Estimates for ideal, clean interfaces

| Crystal | Functional | Remark | Result |
|---|---|---|---|
| Pnma Pd3B(110) on Cmcm CaTi2O4(001) | ML-r²SCAN+rVV10 | - | work of separation per unit area 2.09 J/m^2 |
| MgCu2-type HfMo2(110) on monoclinic Cu2SiS3(010) | ML-r²SCAN+rVV10 | this method failed a lab check: work of separation | work of separation per unit area 3.4 J/m^2 |
| P4/mmm MnPd(101) on Pnma YF3(010) | ML-r²SCAN+rVV10 | this method failed a lab check: work of separation | work of separation per unit area 0.52 J/m^2 |
| face-centered cubic Pt(111) on rhombohedral FeBO3(0001) | ML-r²SCAN+rVV10 | this method failed a lab check: work of separation | work of separation per unit area 1.05 J/m^2 |
| Pm-3m LaB6(111) on Fm-3m CoSi2(111) | ML-r²SCAN+rVV10 | - | work of separation per unit area 2.1 J/m^2 |
| L12 TmIn3(100) on chalcopyrite-type ZnSnSb2(100) | ML-r²SCAN+rVV10 | this method failed a lab check: work of separation | work of separation per unit area 1.29 J/m^2 |
| cubic RhSi(111) on rhombohedral NaTmS2(0001) | ML-r²SCAN+rVV10 | this method failed a lab check: work of separation | work of separation per unit area 1.14 J/m^2 |
| face-centered cubic Pb(111) on tetragonal YB4(100) | ML-r²SCAN+rVV10 | - | work of separation per unit area 1.75 J/m^2 |
| Cmcm V2B3(010) on R-3m CaGa2As2(10-14) | ML-r²SCAN+rVV10 | this method failed a lab check: work of separation | work of separation per unit area 2.17 J/m^2 |
| cubic InP(100) on β-ZrMo2O8(001) | ML-r²SCAN+rVV10 | - | work of separation per unit area 0.49 J/m^2 |
| tetragonal NbPd3(112) on orthorhombic BaPdS2(110) | ML-r²SCAN+rVV10 | this method failed a lab check: work of separation | work of separation per unit area 1.54 J/m^2 |
| tetragonal Nb3Si2(110) on cubic LaMg(110) | ML-r²SCAN+rVV10 | - | work of separation per unit area 3.21 J/m^2 |
| tetragonal MgSiAs2(001) on orthorhombic In4Se3(010) | ML-r²SCAN+rVV10 | - | work of separation per unit area 0.56 J/m^2 |
| orthorhombic RuSb2(110) on rhombohedral GaBO3(10-11) | ML-r²SCAN+rVV10 | - | work of separation per unit area 0.53 J/m^2 |
| CuAu-I-type MnPt(001) on 3C-Ag(100) | ML-r²SCAN+rVV10 | - | work of separation per unit area 3.11 J/m^2 |
| cubic ZrMo2(111) on rhombohedral B6As(01-12) | ML-r²SCAN+rVV10 | this method failed a lab check: work of separation | work of separation per unit area 4.09 J/m^2 |
| P-6m2 TaN(10-10) on P4/mmm MnGa(001) | ML-r²SCAN+rVV10 | - | work of separation per unit area 3.02 J/m^2 |
| P63/mmc Ti3Al(0001) on Pmmn Ag3Sn(001) | ML-r²SCAN+rVV10 | - | work of separation per unit area 2.92 J/m^2 |
| orthorhombic FeP2(101) on orthorhombic SrZrO3(010) | ML-r²SCAN+rVV10 | - | work of separation per unit area 1.79 J/m^2 |
| face-centered cubic Ac(111) on hexagonal SrPd5(0001) | ML-r²SCAN+rVV10 | - | work of separation per unit area 3.96 J/m^2 |
| hexagonal Hf2S(10-12) on Co2Si-type Ni2Ge(100) | ML-r²SCAN+rVV10 | - | work of separation per unit area 3.7 J/m^2 |
| Cmcm ZrSi2(021) on Pnma Ca2Sn(100) | ML-r²SCAN+rVV10 | this method failed a lab check: work of separation | work of separation per unit area 1.19 J/m^2 |
| Pb(001) on TiAl-ended Ti3AlN(001) (antiperovskite structure) | ML-r²SCAN+rVV10 | this method has passed no lab check, and failed one on pairs that react | interface separation energy 1.51 J/m^2 |
| cubic CoSi2(110) on face-centered cubic Pd(100) | ML-r²SCAN+rVV10 | - | work of separation per unit area 4.32 J/m^2 |
| ThO2(110)–Al3Sc(111) interface | ML-r²SCAN+rVV10 | this method failed a lab check: a work of adhesion's change between two substrates | interface separation energy 0.97 J/m^2 |
| cubic CdF2(111) on cubic SrTiO3(100) | ML-r²SCAN+rVV10 | - | work of separation per unit area 0.86 J/m^2 |
| A15 Nb3Au(110) on spinel MgSc2S4(100) | ML-r²SCAN+rVV10 | this method failed a lab check: work of separation | work of separation per unit area 2.3 J/m^2 |
| Ta-terminated TaB2(0001)–Hf(0001) interface | ML-r²SCAN+rVV10 | this method has passed no lab check, and failed one on pairs that react | interface separation energy 4.8 J/m^2 |
| I4/mmm Sm2O2Te(102) on Fm-3m AgCl(100) | ML-r²SCAN+rVV10 | - | work of separation per unit area 0.88 J/m^2 |
| hexagonal Ta4AlC3(0001) on ε-Ni3N(0001) | ML-r²SCAN+rVV10 | - | work of separation per unit area 5.28 J/m^2 |
| tetragonal FePt(001) on cubic TbHg(110) | ML-r²SCAN+rVV10 | - | work of separation per unit area 3.4 J/m^2 |
| Zr(0001) on RuO2(100) (rutile structure) | ML-r²SCAN+rVV10 | this method has passed no lab check, and failed one on pairs that react | interface separation energy 5.8 J/m^2 |